crystal; method; remark; density [g/cm³]
amorphous Hf19.2Ti8.8Ta4.6O67.4; ML-r2SCAN+rVV10; a learned potential made the glass; 7.90
amorphous Te50Ba50 oxide; ML-r2SCAN+rVV10; a learned potential made the glass; 5.30
amorphous Fe51P34Hf15 oxide; ML-r2SCAN+rVV10; a learned potential made the glass; 4.62
amorphous arsenic-tellurium (35 at.% As and 65 at.% Te); ML-r2SCAN+rVV10; a learned potential made the glass; 5.45
amorphous germanium-antimony-tellurium (57 at.% Ge, 16 at.% Sb and 27 at.% Te); ML-r2SCAN+rVV10; a learned potential made the glass; 5.56
amorphous antimony-selenium-sulfur (15 at.% Sb, 68 at.% Se and 17 at.% S); ML-r2SCAN+rVV10; a learned potential made the glass; 4.27
amorphous germanium-antimony-tellurium-selenium (43 at.% Ge, 22 at.% Sb, 21 at.% Te and 14 at.% Se); ML-r2SCAN+rVV10; a learned potential made the glass; 5.46
amorphous Si15.6P9.5Zr6.7O68.3; ML-r2SCAN+rVV10; a learned potential made the glass; 2.85
amorphous In23Se46Te31; ML-r2SCAN+rVV10; a learned potential made the glass; 5.48
amorphous phosphorus-carbon (17 at.% P and 83 at.% C); ML-r2SCAN; a learned potential made the glass; 4.30
amorphous Al16.4Ge9.5Y9.1B3O61.9; ML-r2SCAN+rVV10; a learned potential made the glass; 4.02
amorphous Sb5Te84Sn11; ML-r2SCAN+rVV10; a learned potential made the glass; 5.93
amorphous Cr83Si13W4; ML-r2SCAN; a learned potential made the glass; 6.99
amorphous Hf35.2B2La2O30.5N30.5; ML-r2SCAN+rVV10; a learned potential made the glass; 9.62
amorphous iron-zirconium-yttrium-aluminum (50 at.% Fe, 29 at.% Zr, 16 at.% Y and 5 at.% Al); ML-r2SCAN; a learned potential made the glass; 6.31
amorphous Ti72Al16Si12 oxide; ML-r2SCAN+rVV10; a learned potential made the glass; 3.59
amorphous germanium-antimony-selenium (26 at.% Ge, 13 at.% Sb and 61 at.% Se); ML-r2SCAN+rVV10; a learned potential made the glass; 4.61
amorphous Al63Hf27Si10 oxynitride with 13% N; ML-r2SCAN+rVV10; a learned potential made the glass; 5.21
amorphous tungsten-magnesium (57 at.% W and 43 at.% Mg); ML-r2SCAN; a learned potential made the glass; 10.39
amorphous Zr47Al44Ta9 oxide; ML-r2SCAN+rVV10; a learned potential made the glass; 4.97
amorphous (Te0.63Ge0.37)O2; ML-r2SCAN+rVV10; a learned potential made the glass; 5.12
amorphous silicon-arsenic-antimony-tellurium (20 at.% Si, 11 at.% As, 14 at.% Sb and 55 at.% Te); ML-r2SCAN+rVV10; a learned potential made the glass; 4.93
amorphous Al20.5Si10.2Y7.2O62; ML-r2SCAN+rVV10; a learned potential made the glass; 3.35
amorphous iron-cobalt-boron (80 at.% Fe, 9 at.% Co and 11 at.% B); ML-r2SCAN; a learned potential made the glass; 7.59